crystal & space group & method & remark & lower limit of lattice thermal conductivity [W/mK] \\
\hline
Sm$_2$ZnPtO$_6$ (samarium zinc platinum oxide) & #14 & ML-r2SCAN meta-GGA & - & 1.1 \\
MgCu$_2$Ag$_3$Ir$_2$Pd$_3$ & #25 & ML-r2SCAN meta-GGA & probably metallic, and in good metals electrons carry most of the heat & 0.79 \\
Y2CoGeSi & C2/m & ML-r2SCAN meta-GGA & probably metallic, and in good metals electrons carry most of the heat & 0.9 \\
LaPt$_5$ intermetallic & #47 & ML-r2SCAN meta-GGA & probably metallic, and in good metals electrons carry most of the heat & 0.67 \\
LaScTe$_3$ (lanthanum scandium telluride) & #62 & ML-r2SCAN meta-GGA & - & 0.44 \\
Er$_2$BiO (erbium bismuth oxide) & #72 & ML-r2SCAN+rVV10 & probably metallic, and in good metals electrons carry most of the heat & 0.51 \\
Sn$_3$As$_4$ (tin arsenide) & #166 & ML-r2SCAN meta-GGA & probably metallic, and in good metals electrons carry most of the heat & 0.55 \\
ZnMnNi6 & R-3m & ML-r2SCAN meta-GGA & probably metallic, and in good metals electrons carry most of the heat & 1.4 \\
SrAlSn & P63/mmc & ML-r2SCAN meta-GGA & probably metallic, and in good metals electrons carry most of the heat & 0.57 \\
C4H7O2N & P21 & ML-r2SCAN+rVV10 & - & 1.2 \\
PdCuAl$_4$ intermetallic & #123 & ML-r2SCAN meta-GGA & probably metallic, and in good metals electrons carry most of the heat & 1.1 \\
Ge$_4$Pt$_5$Ga & #123 & ML-r2SCAN meta-GGA & probably metallic, and in good metals electrons carry most of the heat & 0.69 \\
ZrNi$_4$Cu intermetallic & #216 & ML-r2SCAN meta-GGA & probably metallic, and in good metals electrons carry most of the heat & 1.3 \\
Ni$_3$PdPt intermetallic & #12 & ML-r2SCAN meta-GGA & probably metallic, and in good metals electrons carry most of the heat & 1.0 \\
Ca5HfZnIr6Au9 & Pmm2 & ML-r2SCAN meta-GGA & probably metallic, and in good metals electrons carry most of the heat & 0.58 \\
MnSe3I2O8 & P-1 & ML-r2SCAN+rVV10 & - & 0.57 \\
Cs2MgZn4Si3 & P-4m2 & ML-r2SCAN meta-GGA & probably metallic, and in good metals electrons carry most of the heat & 0.59 \\
ordered Hf$_{0.5}$Ti$_{0.5}$RhCuAl & #115 & ML-r2SCAN meta-GGA & probably metallic, and in good metals electrons carry most of the heat & 1.0 \\
Cr5Si3 & P63/mcm & ML-r2SCAN meta-GGA & probably metallic, and in good metals electrons carry most of the heat & 1.7 \\
NaCuZrSe$_3$ (sodium copper zirconium selenide) & #63 & ML-r2SCAN meta-GGA & - & 0.53 \\
Hf3AlFe & Cmcm & ML-r2SCAN meta-GGA & probably metallic, and in good metals electrons carry most of the heat & 0.69 \\
CuZr$_4$Te$_8$ (copper zirconium telluride) & #216 & ML-r2SCAN+rVV10 & probably metallic, and in good metals electrons carry most of the heat & 0.41 \\
BiRhAl$_6$ intermetallic & #123 & ML-r2SCAN meta-GGA & probably metallic, and in good metals electrons carry most of the heat & 0.80 \\
Ca$_2$Ag intermetallic & #139 & ML-r2SCAN meta-GGA & probably metallic, and in good metals electrons carry most of the heat & 0.44 \\